Machine-learning estimates, not calculations

ceria (CeO2) [Fm-3m], As on Ce's site next to N on O's site; ML-estimated hybrid DFT (HSE06) (remark: shallow levels aren't counted); (+8/+6) CTL above the VBM: 0.33 eV
2H-WS2 [P63/mmc], Ti on W's site next to interstitial H; surrogate hybrid DFT (HSE06) (remark: shallow levels aren't counted); (0/-1) CTL above the VBM: 0.12 eV
β-Ga2O3, carbon–chlorine defect pair (C_O–Cl_i); estimated hybrid DFT (HSE06) (remark: shallow levels aren't counted); (+1/0) CTL above the VBM: 3.12 eV
wurtzite GaN [P63mc], Cu on Ga's site next to Mg on Ga's site; ML-hybrid DFT (HSE06); association energy (neutral pair from neutral constituents, positive = bound): 0.37 eV
corundum (Al2O3), germanium–nitrogen defect pair (Ge_Al–N_i); estimated hybrid DFT (HSE06); association energy (Ge_Al• + N_i′ -> (Ge_Al-N_i)×, positive = bound): 0.86 eV
α-quartz SiO2 [P3221], carbon–yttrium defect pair (C_O–Y_Si); ML-estimated hybrid DFT (HSE06) (remark: shallow levels aren't counted); (-2/-3) CTL above the VBM: 6.15 eV
monoclinic indium gallium zinc oxide InGaZnO4 [P2/m], nitrogen–selenium defect pair (N_O–Se_O), ordered arrangement of the alloy atoms; estimated hybrid DFT (HSE06) (remark: shallow levels aren't counted); (+4/+2) CTL above the VBM: 0.85 eV
monoclinic ZrO2 [P21/c], S on O's site next to interstitial F; surrogate hybrid DFT (HSE06) (remark: shallow levels aren't counted); (+6/+5) CTL below the CBM: 4.88 eV
Si, aluminum-vacancy complex (Al_Si–V_Si); ML-hybrid DFT (HSE06); association energy (neutral pair from neutral constituents, positive = bound): 1.76 eV
rutile SnO2 [P42/mnm], As on O's site next to Si on Sn's site; estimated hybrid DFT (HSE06); association energy (As_O••••• + Si_Sn× -> (As_O-Si_Sn)•••••, positive = bound): 1.94 eV
α-SnO [P4/nmm], I on O's site next to K on Sn's site; ML-estimated hybrid DFT (HSE06); association energy (I_O• + K_Sn′ + h⁺ -> (I_O-K_Sn)•, positive = bound): 0.71 eV
C [Fd-3m], Ga on C's site next to Ge on C's site; ML-hybrid DFT (HSE06) (remark: shallow levels aren't counted); (0/-1) CTL above the VBM: 2.81 eV
aluminum nitride AlN, boron–oxygen defect pair (B_Al–O_N); ML-predicted hybrid DFT (HSE06) (remark: shallow levels aren't counted); (+1/-1) CTL above the VBM: 5.05 eV
polar orthorhombic HfO2, oxygen-vacancy-assisted migration of oxygen-site arsenic, 1+ charge state; surrogate DFT (r2SCAN); migration barrier: 2.2 eV
4H-SiC [P63mc], Cl on C's site next to Ni on Si's site; estimated hybrid DFT (HSE06) (remark: shallow levels aren't counted); (0/-1) CTL above the VBM: 2.91 eV
cadmium telluride CdTe, tellurium-vacancy-assisted migration of tellurium-site fluorine, 3+ charge state; ML-estimated hybrid DFT (HSE06); migration barrier: 1.36 eV
bixbyite In2O3, aluminum–lithium defect pair (Al_In–Li_In); surrogate hybrid DFT (HSE06); association energy (Al_In× + Li_In′′ -> (Al_In-Li_In)′′, positive = bound): 0.03 eV
2H-WSe2 [P63/mmc], interstitial H next to interstitial N; ML-predicted hybrid DFT (HSE06) (remark: shallow levels aren't counted); (+2/0) CTL above the VBM: 0.01 eV
rutile GeO2, interstitial vanadium diffusion, 2+ charge state; ML-hybrid DFT (HSE06); migration barrier: 1.23 eV
gallium arsenide GaAs, oxygen on the arsenic site paired with a vanadium interstitial; ML-estimated hybrid DFT (HSE06) (remark: shallow levels aren't counted); (+1/0) CTL below the CBM: 0.71 eV
sinoite (Si2N2O), indium–vacancy defect pair (In_Si–V_N); ML-predicted hybrid DFT (HSE06); association energy (In_Si• + V_N• -> (In_Si-V_N)••, positive = bound): 3.49 eV
cubic ZnS, germanium–iron defect pair (Ge_Zn–Fe_i); ML-hybrid DFT (HSE06); association energy (Ge_Zn× + Fe_i• -> (Ge_Zn-Fe_i)•, positive = bound): 0.49 eV
hexagonal La2O3 [P-3m1], niobium–copper defect pair (Nb_La–Cu_i); ML-estimated hybrid DFT (HSE06); association energy (Nb_La• + Cu_i• -> (Nb_La-Cu_i)••, positive = bound): 0.49 eV
Ti [P63/mmc], As migration by the vacancy mechanism, hcp, on Ti's site, paired with a vacancy of Ti; ML-DFT (r2SCAN); migration barrier: 0.95 eV
Cu2O [Pn-3m], W on Cu's site next to Zn on Cu's site; ML-hybrid DFT (HSE06); association energy (neutral pair from neutral constituents, positive = bound): 0.47 eV
bixbyite Y2O3, yttrium-vacancy-assisted migration of yttrium-site nickel, 4- charge state; ML-estimated DFT (r2SCAN); migration barrier: 2.16 eV
Ge, magnesium-vacancy complex (Mg_Ge–V_Ge); surrogate hybrid DFT (HSE06) (remark: shallow levels aren't counted); (0/-1) CTL above the VBM: 0.05 eV
garnet Y3Al5O12, interstitial tellurium diffusion, 2+ charge state; ML-DFT (r2SCAN); migration barrier: 0.9 eV
h-BN [P63/mmc], beryllium–potassium defect pair (Be_B–K_i); ML-estimated hybrid DFT (HSE06); association energy (Be_B′ + K_i• -> (Be_B-K_i)×, positive = bound): 1.66 eV
β-Si3N4, tin–vacancy defect pair (Sn_Si–V_Si); ML-estimated hybrid DFT (HSE06); association energy (Sn_Si× + V_Si′ -> (Sn_Si-V_Si)′, positive = bound): 0.82 eV
GaSb [F-43m], Sr migration by the vacancy mechanism, zinc-blende, on Ga's site, paired with a vacancy of Ga, charge -4; ML-estimated DFT (r2SCAN); migration barrier: 2.24 eV
gallium phosphide GaP, gallium–lithium defect pair (Ga_i–Li_i); surrogate hybrid DFT (HSE06) (remark: shallow levels aren't counted); (+4/+2) CTL above the VBM: 0.18 eV